CsAcZnO3(010) surface in #11 by ML-r2SCAN+rVV10 => ionisation energy 3.2 eV
β-Ga1.75In0.25O3/β-In0.5Al1.5O3 interface on β-AlGaO3(001) by an ML model of a dielectric-dependent hybrid with spin–orbit coupling (remark: this method failed a lab check) => valence band offset of β-In0.25Ga1.75O3 with respect to β-Al1.5In0.5O3 0.2 eV
amorphous NbN0.65O1.52 on Si by ML-r2SCAN with hybrid band edges, after melting in r2SCAN (remark: this method failed a lab check) => electron injection barrier -0.2 eV
EuSi2 on β-Ga2O3(100) by ML-r2SCAN with HSE06 band edges (remark: this method failed a lab check) => ΦBn 0.1 eV
BaIn2SiO in #186 by ML-r2SCAN+rVV10 => compression modulus 56 GPa
Ru (0001)/Sn-terminated Zr2SnC (0001) stack by ML-r2SCAN+rVV10 (remark: this method failed a lab check) => ideal work of separation 3.7 J m-2
amorphous Au65La35 oxynitride with 26% N by ML-r2SCAN+rVV10 (remark: a learned potential made the glass) => ΔE_form -1.7 eV per atom
amorphous La64Al25Ni11 oxide by ML-r2SCAN with HSE06's shift (remark: a learned potential made the glass; this method failed a lab check) => predicted optical band gap (Tauc) 4.6 eV
Gd4AlS2 in #63 by ML-r²SCAN => electrical resistivity at 300 K 98 μΩ-cm
amorphous SiO2/HfO2 interface with 3.6×10¹⁴ cations per cm² (50% Mo, 50% Sc) added as an oxide layer by ML-r²SCAN (remark: a learned potential made the glass; this method failed a lab check; the HfO2 is largely crystalline) => ΔVth -0.16 V
Si0.65Ba0.35O1.159N0.327 glass by ML-r2SCAN+rVV10 (remark: a learned potential made the glass) => ΔE_form -2.7 eV per atom
Fe40Zr29Ni25B6 glass by ML-r²SCAN (remark: a learned potential made the glass) => dens. 7.5 g/cm3
ReCu4 in I4/m, (231) surface by ML-r²SCAN => specific surface energy 2.0 J m-2
Mo2S3/SiGe (110) Schottky junction by ML-r2SCAN with HSE06 band edges (remark: this method failed a lab check) => ΦBn 0.6 eV
amorphous Si56B20H18Hf6 at 1.818 g/cm³ by ML-r2SCAN+rVV10 (remark: a learned potential made the glass) => ΔE_form 0.2 eV per atom
Pb (111) on top of GaTe (20-1) by ML-r2SCAN+rVV10 with HSE06 band edges (remark: this method failed a lab check) => ΦBn 0.5 eV
Nb5Si3/CdSe (0001) Schottky junction by ML-r2SCAN with HSE06 band edges (remark: this method failed a lab check) => ΦBn -0.4 eV
Fe (110) on top of SnO (001) by ML-r2SCAN+rVV10 with HSE06 band edges (remark: this method failed a lab check) => ΦBn -0.1 eV
C20H24P4O6 in #2 by ML-r2SCAN+rVV10 => predicted bandgap energy 4.1 eV
Cd0.5Zn0.5Se/Cd0.375Mg0.625S0.4375Se0.5625 interface on CdSe(110) by ML-HSE06 with spin–orbit coupling (remark: this method failed a lab check) => valence band offset of Zn0.5Cd0.5Se with respect to Cd0.375Mg0.625S0.4375Se0.5625 0.6 eV
Sc2Nb2C3 in #166 by ML-r²SCAN => electrical resistivity at 300 K 33 μΩ-cm
FeZr2Ni in #39 by ML-r²SCAN => Drude plasma energy ħΩ_p 2.8 eV
Hg2TeSe in #115 by ML-r2SCAN+rVV10 => predicted bandgap energy 0.0 eV
Pb (001)/MgTiO3 (10−14) stack by ML-r2SCAN+rVV10 with HSE06 band edges => ΦBn 0.9 eV